README: all listed values are machine-learned estimates of what the stated method would give and should not be cited as calculations or measurements. Some random noise has been added.

Density functional theory with ML-HSE06 hybrid DFT puts the incremental binding energy (separate cluster and interstitial minus the combined complex, all neutral) for α-Ge containing a single aluminum interstitial attached to the vacancy-dopant cluster C2V at about 5.8 eV.
Within the ML-HSE06 hybrid DFT approximation, the binding energy (positive if they attract) (between neutral defects) for Ba on Zr's site next to S on O's site in ZrSiO4 (I41/amd) takes the value 1.1 eV.
If you need the interstitial-to-cluster binding energy for diamond-cubic Ge (Fd-3m) containing an interstitial sodium atom attached to the N4V cluster (remark: all defects neutral), ML-HSE06 hybrid DFT gives 3.2 eV.
Within the ML-HSE06 hybrid DFT approximation, the pair binding energy (neutral defects, isolated defects minus complex) for Bi on O's site next to Pd on Ce's site in ceria (CeO2) (Fm-3m) takes the value about 4.7 eV.
For reference, the ML-r2SCAN+rVV10 impurity-modified work of separation for a film of TiN(001) on BaO-terminated BaTiO3(001) with 5.0 atoms of magnesium per square nanometre at the interface (remark: this method failed a lab check: a work of adhesion's change between two substrates) is 0.8 J m⁻².
